Surrogate-model predictions for materials that may not exist

1. La4Zr3O12 (Pc): ML-HSE06 hybrid DFT estimated energy gap 5.5 eV
2. Cu2ZnGeS4 (copper zinc germanium sulfide) (Pmn2_1), Mg_{Ge} defect: ML-HSE06 hybrid DFT (remark: further charges may be stable) charge-state transition level (0/-) referenced to the VBM 0.1 eV
3. cubic CoSi(100)/tetragonal CsN3(110) junction: ML-r²SCAN+rVV10 (remark: this method failed a lab check) W_sep 0.3 J m⁻²
4. SrAg2ZnF6 (P2_1/c): ML-r2SCAN meta-GGA effective mass (holes) 10 m_e
5. a-SiAlTaOxNy (Si:Al:Ta = 55:33:12, O:N = 79:21): an ML model of a learned potential specific mass 3.3 g/cm^3
6. HgGa4P4Se (R3m), C_{P} defect, under the most favorable growth conditions for the defect: ML-r²SCAN with HSE06 band edges (remark: further charges may be stable) defect formation energy E^f for a mid-gap Fermi level 2.2 eV
7. a-Ga42S26Se24Si8: ML-r²SCAN+D3 (remark: a learned potential made the glass) energy of formation per atom -0.6 eV per atom
8. LiYHf5Zr5N16 (P4mm): ML-r2SCAN meta-GGA estimated energy gap 0.0 eV
9. Mg3Hg3Te3SeS6 (Pmn2_1): ML-r2SCAN meta-GGA CBM effective mass 0.3 m_e
10. CdMnIn2Cl6 (R-3): ML-HSE06 hybrid DFT estimated energy gap 3.6 eV
11. (011) Ba2CdO3 surface (Pnma): ML-BEEF-vdW, on RPBE's structures ΔE_ads of H* (DFT, BEEF-vdW) -0.2 eV
12. In4SnS7 (Pmn2_1): ML-r2SCAN meta-GGA effective mass (holes) 2.4 m_e
13. Al0.5625Ga0.4375Sb/ZnSe on InP(001): ML-HSE06+SOC (remark: this method failed a lab check) Ec(ZnSe) - Ec(Al0.5625Ga0.4375Sb) -0.4 eV
14. a-SiHfOxNy (Si:Hf = 88:12, O:N = 57:43): ML-r²SCAN with HSE06's shift (remark: a learned potential made the glass; this method failed a lab check) estimated optical gap E_opt from Tauc extrapolation 4.3 eV
15. Ag5SbSe4 (Cmc2_1): ML-r²SCANh ΔHf -0.2 eV per atom
16. BaPdAl2 (R-3m): ML-r2SCAN meta-GGA ΔHf -0.6 eV per atom